Estimates, from a fitted model

Columns: ML-estimated band gap [electronvolts]; ML-estimated shear modulus [GPa]; ML-estimated highest optical phonon frequency [cm-1]; ML-estimated formation energy [eV/atom]; ML-estimated melting temperature [K]
KAg1.96Cu0.04SbS3, 2.08 9.5 352 -0.51 786
Sr0.05Al1.95O3, 8.26 135 857 -3.5 2063
Cs3DyO12S3, 6.91 14.3 1204 -2.2 1040
ZnBeSnSe4, 2.04 25.4 482 -0.69 1258
Sr3P3Br0.2Cl0.8O10, 7.00 35.1 1131 -3.1 1593
MgGaAlSe4, 3.28 20.3 365 -1.1 1284
Mg3PdO2(AlO3)2, 2.82 90 742 -2.7 1903
Hf0.13Zr0.87SiO4, 7.01 104 1014 -3.5 2169
K0.92Tl0.08Ag2SbS4, 2.17 11.5 370 -0.43 884
Ba2MgN2, 1.22 21.9 585 -0.70 1223
Ga0.9La0.1N, 3.13 92 736 -0.76 2011
Ba2CoAsO6, 1.95 39.9 808 -2.3 1629
CsLa5Zn4Te12, 1.40 17.5 205 -1.3 1381
BaW0.75S2.25O10, 3.88 21.5 1337 -2.0 876
CsZnNdSe3 (Cmcm, #63), 2.52 15.3 225 -1.6 1450
Cu0.87Ag1.13ZnSnS4, 1.57 23.4 353 -0.53 1202